{"formula": "tetragonal GeO₂ (110)/tetragonal HgCdTe₂ (100) [zincblende (110)] interface", "xc": "ML-r2SCAN+rVV10", "remark": "this method failed a lab check", "work of separation [J/m²]": 0.58}
{"formula": "C6H4Cl2O2", "sg": "P21/c", "xc": "ML-r2SCAN", "hole mass [m_e]": 5.1}
{"formula": "MgCdSb4", "sg": "C2221", "xc": "ML-r2SCAN+rVV10", "mean lattice thermal conductivity with one isotope of each element at 300 K by the Boltzmann equation in r2SCAN [W/(m K)]": 1.52}
{"formula": "monolayer PtTe2 on Nb2CS2", "xc": "ML-r2SCAN+rVV10 with HSE06 band edges", "remark": "this method failed a lab check", "electron barrier [eV]": 1.02}
{"formula": "rhombohedral La6 Mo1 O12", "sg": "R-3, #148", "xc": "ML-r2SCAN", "hole mass [m_e]": 5.4}
{"formula": "monoclinic Ca7 Mo16 O32 Pd1", "sg": "Cm, #8", "xc": "ML-r2SCAN", "formation energy [eV/atom]": -2.22}
{"formula": "monoclinic Ga1 In1 O3", "sg": "P2/c, #13", "case": "(10-1) slab", "xc": "ML-r2SCAN", "ionization potential [eV]": 6.70}
{"formula": "orthorhombic Fe1 Hf3 O6", "sg": "Cmm2, #35", "case": "(101) slab", "xc": "ML-r2SCAN", "surface energy [J/m2]": 1.30}